- RbBaYMoO₆ (No. 129): ML-r²SCAN formation energy -2.9 eV per atom
- MgO (No. 225), Li-on-Mg substitution: ML-PBE0 (remark: further charges may be stable) transition level above valence band (0/-1) 0.9 eV
- La₂Cu₁₂Sn₅ (No. 139): ML-r²SCAN formation energy -0.2 eV per atom
- melilite-type Sr₂MgGe₂O₇, Ni-on-Ge substitution: ML-r2SCAN with HSE06 band edges (remark: further charges may be stable) transition level above valence band (0/-1) 2.6 eV
- CdC₁₂N₂H₁₀Br₂ (No. 2), (010) facet, from the bulk band edges: ML-r2SCAN+rVV10 ionization potential 6.2 eV
- Sn₃ClO₂F (No. 63), interstitial H atom: an ML model of the study of a defect (r2SCAN+rVV10, against HSE06's band edges) (remark: further charges may be stable) defect's formation energy in mid-gap, under the growth that favours it 1.4 eV
- RbS₃O₆F (No. 198), for T = 300 K: ML-r²SCAN isotopically pure lattice thermal conductivity 0.5 W/(m K)
- PbTiO3/BaTiO3 on Sr0.5Pb0.5TiO3(001): an ML model of a dielectric-dependent hybrid + SOC (remark: this method failed a lab check) electron barrier from the first layer into the second 0.0 eV
- largely disordered Hf₃Cr gate electrode on a-Al₂O₃: ML-r²SCAN (remark: a learned potential made the glass; this method failed a lab check) effective work function 3.6 eV
- Y3Zr2Co6B8 (Fddd), (011) surface: ML-r²SCAN work function 3.5 eV
- MgSn₂O₅ (No. 63), Li-on-Mg substitution, growth conditions most conducive to defect formation: ML-r2SCAN with HSE06 band edges (remark: further charges may be stable) formation energy with Fermi level in mid gap 1.3 eV
- Co3TeO8 (P63mc): ML-r2SCAN+U shear modulus 90 GPa